Q: What does ML-HSE give for monoclinic LiMgF$_3$ in C2/c?
A: The estimated bandgap energy is 9.80 eV.

Q: What does ML-r2SCAN+U give for Ca4TiO5 in R-3 (at 300 K)?
A: The lattice thermal conductivity κ$_{pure}$ of isotopically pure material is 11.2 W/(m·K).